Estimates, from a fitted model

ML-estimated θ_D [K]:
RbHgSb: 140
Tl(FeS)$_{2}$: 210
Pr$_{2}$PdSi$_{8}$: 400
Co2DyGa2N: 380
BaNiP2S: 330
MgAg$_{2}$Ge: 230
LuCo2B2O: 450
Ag2Te2O7: 280
Nd2NaZnO6: 390
ScNbZrO$_{3}$: 510
BaSr2Te0.15S0.85O6: 350
Ba0.96Mg0.04: 110
Hf$_{0.92}$Ta$_{0.08}$: 200
Sr$_{2}$Tl (#139): 150
Cd$_{2}$Ge: 230
LuCrNb2: 240
Mo$_{5}$P$_{0.76}$B$_{2.24}$: 500
S$_{4}$Sc$_{5}$Si: 480
NbB$_{2}$O$_{2}$: 670
Co$_{2}$Ga$_{9}$Sr: 320
DyAlNi2: 310
I41/acd B4Cu4Sc: 540
CaAl$_{9}$Cu$_{2}$: 450
Ge0.2Si0.8O2: 520